Estimates for ideal, clean interfaces

Task: estimate the surrogate r²SCAN+rVV10 result for PbBr2(001) covered by monoclinic MoO2(10-1) (remark: this method failed a lab check: work of separation).
Answer: W_sep 0.34 J/m²

Task: estimate the surrogate r²SCAN+rVV10 result for BaBr2(001) covered by Nb21S8(100) (remark: this method failed a lab check: work of separation).
Answer: W_sep 0.9 J/m²

Q: What does surrogate r²SCAN+rVV10 give for MgB4(001) covered by ThIr5(0001) (remark: this method failed a lab check: work of separation)?
A: The W_sep is 4.92 J/m².

Q: What does surrogate r²SCAN+rVV10 give for LiGa(111) covered by AuSn4(001)?
A: The W_sep is 1.23 J/m².

Q: What does surrogate r²SCAN+rVV10 give for NiTe2(0001) covered by Zr2Ni(101)?
A: The W_sep is 2.68 J/m².

Q: What does surrogate r²SCAN+rVV10 give for Ibam SiSe2(010) on F-43m LuNiSb(110)?
A: The W_sep is 0.75 J/m².

Task: estimate the surrogate r²SCAN+rVV10 result for MoP(0001) covered by Au(110).
Answer: W_sep 3.48 J/m²

Q: What does surrogate r²SCAN+rVV10 give for P4/nmm ThOTe(001) on I-4 Cu2ZnGeTe4(001)?
A: The W_sep is 0.45 J/m².